Surrogate-model predictions

| Compound | Theory | Remark | Work of separation W$_{sep}$ [J m-2] |
|---|---|---|---|
| Pm-3m CoGa(110) on Fm-3m Rb2O(110) | ML-estimated r2SCAN+rVV10 | this method failed a lab check: work of separation | 1.01 |
| TaMoN(001)/LaGa$_{2}$(0001) interface | ML-estimated r2SCAN+rVV10 | - | 1.84 |
| Ni$_{3}$B(001)/In(110) interface | ML-estimated r2SCAN+rVV10 | - | 2.85 |
| FeB-type ZrSi(210)–CoAl(110) interface | ML-estimated r2SCAN+rVV10 | this method has passed no lab check, and failed one on pairs that react | 3.16 |
| B$_{6}$O(0001)/PtF$_{4}$(010) interface | ML-estimated r2SCAN+rVV10 | - | 4.23 |
| CuGaS$_{2}$(101)/AgGaS$_{2}$(110) interface | ML-estimated r2SCAN+rVV10 | - | 0.55 |
| MgPd(110)/GeS(100) interface | ML-estimated r2SCAN+rVV10 | this method failed a lab check: work of separation | 1.26 |
| GaAs(111)B/BaCu$_{4}$S$_{3}$(010) interface | ML-estimated r2SCAN+rVV10 | - | 0.86 |
| CaTi$_{2}$O$_{4}$(001)/Zr$_{3}$GeO$_{8}$(001) interface | ML-estimated r2SCAN+rVV10 | this method failed a lab check: work of separation | 2.12 |
| Cu$_{2}$HgGeS$_{4}$(001)/CuCl(100) interface | ML-estimated r2SCAN+rVV10 | - | 0.98 |
| In$_{2}$Ge$_{2}$O$_{7}$(110)/K$_{2}$HgO$_{2}$(001) interface | ML-estimated r2SCAN+rVV10 | - | 0.44 |
| P4/mmm BaNb4O6(001) on Pm-3m RbGeI3(100) | ML-estimated r2SCAN+rVV10 | this method failed a lab check: work of separation | 0.52 |
| Ir(100)/YZn(100) interface | ML-estimated r2SCAN+rVV10 | - | 4.99 |
| LaZn(100)/K(110) interface | ML-estimated r2SCAN+rVV10 | - | 0.73 |
| I4/mmm HfH2(101) on I41md NbP(001) | ML-estimated r2SCAN+rVV10 | - | 3.15 |
| AlGaN$_{2}$(100) [wurtzite (11-20)]/B$_{6}$O(01-12) interface | ML-estimated r2SCAN+rVV10 | - | 3.68 |